Li2SiSe3 (Cmc21), Li and Si on each other's sites, charge: 0; ML-r²SCAN+rVV10; energy to exchange two nearby atoms: 1.88 eV
GaScCa (I4/mmm), Ca_Sc + Sc_Ca antisite pair, charge: 0; ML-r2SCAN meta-GGA; energy to exchange two nearby atoms: 0.90 eV
Ga5Fe3O12 (Ia-3d), Ga_Fe + Fe_Ga antisite pair, charge: 0; ML-r2SCAN meta-GGA; energy to exchange two nearby atoms: 0.76 eV
Hg2ZrTe3 (C2/m), Hg and Zr on each other's sites, charge: 0; ML-r²SCAN+rVV10; energy to exchange two nearby atoms: 1.61 eV
GeB4Se4 (I-4), Se_Ge + Ge_Se antisite pair, charge: 0; ML-r²SCAN+rVV10; energy to exchange two nearby atoms: 1.98 eV
Bi8Te9 (R-3m), Bi_Te + Te_Bi antisite pair, charge: 0; ML-r²SCAN+rVV10; energy to exchange two nearby atoms: 0.07 eV
Ni2BaGe2 (I4/mmm), Ge_Ni + Ni_Ge antisite pair, charge: 0; ML-r2SCAN meta-GGA; energy to exchange two nearby atoms: 1.83 eV
C10H10N8 (P21/c), C_H + H_C antisite pair, charge: 0; ML-r²SCAN+rVV10; energy to exchange two nearby atoms: 0.83 eV
Al2Mg2Ge2S9 (P-421c), Mg_Al + Al_Mg antisite pair, charge: 0; ML-r²SCAN+rVV10; energy to exchange two nearby atoms: 1.06 eV
Sc2GeSe (Cmcm), Sc and Ge on each other's sites, charge: 0; ML-r2SCAN meta-GGA; energy to exchange two nearby atoms: 4.71 eV
AuNi2V5Se8 (I4/m), Se/V site exchange, charge: 0; ML-r2SCAN meta-GGA; energy to exchange two nearby atoms: 4.12 eV
Cr2BaAs2 (I4/mmm), As_Cr + Cr_As antisite pair, charge: 0; ML-r2SCAN meta-GGA; energy to exchange two nearby atoms: 4.05 eV
In8Zn2Sc5Ba5 (P-3m1), In_Zn + Zn_In antisite pair, charge: 0; ML-r2SCAN meta-GGA; energy to exchange two nearby atoms: 0.17 eV
SiCo2 (Fd-3m), Co_Si + Si_Co antisite pair, charge: 0; ML-r2SCAN meta-GGA; energy to exchange two nearby atoms: 1.62 eV
ScRbO2 (Pna21), Rb_O + O_Rb antisite pair, charge: 0; ML-r2SCAN meta-GGA; energy to exchange two nearby atoms: 5.56 eV
RhHfSr3O6 (R-3c), Hf_Rh + Rh_Hf antisite pair, charge: 0; ML-r²SCAN+U; energy to exchange two nearby atoms: 1.22 eV